Surrogate-model predictions

{"compound": "TaB (010) (Cmcm)/Pd (100) (Fm-3m)", "method": "estimated r²SCAN+rVV10", "work of separation per unit area [J m⁻²]": 5.34}
{"compound": "HoTl (111) (Pm-3m)/ZnSiO3 (100) (C2/c)", "method": "estimated r²SCAN+rVV10", "remark": "this method failed a lab check: work of separation", "work of separation per unit area [J m⁻²]": 2.9}
{"compound": "Gd2BiO2 (101) (I4/mmm)/NiAl (110) (Pm-3m)", "method": "estimated r²SCAN+rVV10", "work of separation per unit area [J m⁻²]": 1.21}
{"compound": "RbCl (110) (Fm-3m)/TlBr (110) (Pm-3m)", "method": "estimated r²SCAN+rVV10", "work of separation per unit area [J m⁻²]": 0.34}
{"compound": "Sc(0001) on Ti-ended Ti2SC(0001) (211 MAX structure)", "method": "estimated r²SCAN+rVV10", "remark": "this method has passed no lab check, and failed one on pairs that react", "interface separation energy [J m⁻²]": 3.37}
{"compound": "NbC (100) (Fm-3m)/ZnSnP2 (110) (I-42d)", "method": "estimated r²SCAN+rVV10", "remark": "this method failed a lab check: work of separation", "work of separation per unit area [J m⁻²]": 0.96}
{"compound": "WSe2 (0001) (P6_3/mmc)/In6WO12 (0001) (R-3)", "method": "estimated r²SCAN+rVV10", "work of separation per unit area [J m⁻²]": 0.39}
{"compound": "Sc3InN (110) (Pm-3m)/AgAlTe2 (110) (I-42d)", "method": "estimated r²SCAN+rVV10", "remark": "this method failed a lab check: work of separation", "work of separation per unit area [J m⁻²]": 2.08}